# Surrogate-model predictions for possibly hypothetical materials (not calculations)

Formula & Space group & System & Theory & Remark & Result \\
\hline
monoclinic RhCoNiCuGe₄(0 0 1) slab & Cm, no. 8 & - & ML-DFT-r2SCAN & - & E_surf 1.4 J m⁻² \\
Zn₀.₁₂₅Mg₀.₈₇₅S₀.₈₇₅Se₀.₁₂₅/Ge on a (001) In₀.₃₁₂₅Al₀.₆₈₇₅As substrate & - & - & ML-HSE06+SOC & this method failed a lab check & conduction-band edge of Ge above that of Zn₀.₁₂₅Mg₀.₈₇₅S₀.₈₇₅Se₀.₁₂₅ -0.6 eV \\
CsNp2CrF7 & C2/c & - & ML-r²SCAN+U & - & hole effective mass mh* 19 m0 \\
In₀.₁₈₇₅Al₀.₆₈₇₅Ga₀.₁₂₅As/In₀.₅Al₀.₅As₀.₇₅Sb₀.₂₅ on a (001) GaP₀.₉₃₇₅Sb₀.₀₆₂₅ substrate & - & - & ML-HSE06+SOC & this method failed a lab check & conduction-band edge of In₀.₅Al₀.₅As₀.₇₅Sb₀.₂₅ above that of In₀.₁₈₇₅Al₀.₆₈₇₅Ga₀.₁₂₅As -0.2 eV \\
tetragonal WMnGe₄ & P4/mmm, no. 123 & - & ML-r²SCAN, quasi-harmonic to first order & - & average linear CTE at 300 K (r2SCAN) 12 ppm/K \\
trigonal Mg₅Be₇As₈ & P3m1, no. 156 & - & ML-r²SCAN+rVV10 & - & hole effective mass mh* 0.4 m0 \\
NbRh on InAlP2(110) & - & - & ML-DFT-r2SCAN & - & specific interface energy γi 0.2 J m⁻² \\
rhombohedral Sc₂GaCrO₆ & R3, no. 146 & - & ML-DFT-HSE06 & - & electronic dielectric constant 4.3 \\
O-terminated diamond (100) covered by MoRh₃ & - & - & ML-r²SCAN with HSE06 band edges & this method failed a lab check & n-type barrier height 3.3 eV \\
Pnma YScO3(100) on F-43m BeTe(110) & - & - & ML-r²SCAN+rVV10 with HSE06 band edges & - & valence-band edge of YScO₃ above that of BeTe -3.2 eV \\
HfGeO₄ (112)–Ru (0001) interface & - & - & ML-r²SCAN+rVV10 with HSE06 band edges & - & n-type barrier height 2.9 eV \\
triclinic TbSc₄Ti₃NbO₁₆ & P1̄, no. 2 & - & ML-DFT-r2SCAN & 4f levels left out & predicted band gap 3.4 eV \\
CaBeSn2N4 & P2/m & Be vacancy & ML-r²SCAN+rVV10 with HSE06 band edges & further charges may be stable & acceptor level (0/-1) above Ev 0.8 eV \\
rhombohedral TiS₂ & R3̄m, no. 166 & Hᵢ & an ML model of the study of a defect (r²SCAN+rVV10, against HSE06's band edges) & further charges may be stable & defect formation energy E_f (EF at midgap, most favorable chemical potentials) 0.8 eV \\
Hf(0001) on SrF2(111) (fluorite structure) & - & - & ML-r²SCAN+rVV10 & this method failed a lab check & separation work 0.7 J m⁻² \\
monoclinic SrLi₂CuSi₂Se₃I₅ & C2/m, no. 12 & - & ML-r²SCAN+rVV10 & - & hole effective mass mh* 3 m0 \\